Predictions of a model fitted to DFT (not first-principles results).

Calculations on the (0001) surface of Nb5Si3B (P63/mcm, #193) with ML-r²SCAN yield an E_surf of 2.4 J m⁻².

With ML-HSE06+SOC, we obtain for the Si1−xSnx (x = 0.0625)/Ge interface, pseudomorphic on Si(001) (remark: this method failed a lab check) a CBM of Ge relative to Si0.9375Sn0.0625 of 0.4 eV.

Calculations on NaCaPO4 (Cmcm, #63) with ML-r2SCAN+U (remark: without LO-TO splitting) yield an ω_max(Γ) of 1111 cm^-1.

With ML-HSE, we obtain for glassy GaSiTeSe (atomic ratio Ga:Si:Te:Se = 11:2:9:78) (remark: a learned potential made the glass) a predicted E_gap (excl. tail states) of 1.8 eV.

Calculations on AuSiSbS (P1, #1) with ML-r²SCAN yield a high-frequency dielectric constant of 14.

Calculations on ZnCd2Si14B42As13 (C2/m, #12) with ML-r2SCAN+rVV10 yield a formation energy from the elements of -0.1 eV per atom.

Calculations on Zr replacing Sm in KSmSe2 (R-3m, #166) with ML-r2SCAN+rVV10 with HSE06 band edges (remark: further charges may be stable; 4f levels left out) yield a (+/0) defect level above the top of the valence band of 2.1 eV.

With ML-r2SCAN+rVV10, we obtain for glassy Si37Ca2.4O29.1N31.5 (remark: a learned potential made the glass) a Young modulus of 157 GPa.

With ML-r²SCAN, we obtain for Ag5In4Sn (P-1) a formation energy from the elements of 0.0 eV per atom.

With ML-r2SCAN+rVV10, we obtain for glassy Hf30.6Nb2.3O67.1 (remark: a learned potential made the glass) a Young modulus of 147 GPa.

With ML-HSE, we obtain for C10H14Br2ClN (P-1, #2) a predicted E_gap of 4.2 eV.

With ML-r²SCAN, we obtain for Ni3Ir on amorphous HfO2 with 7 O/nm² between them (remark: a learned potential made the glass; this method failed a lab check) an effective work function (EWF) of 5.6 eV.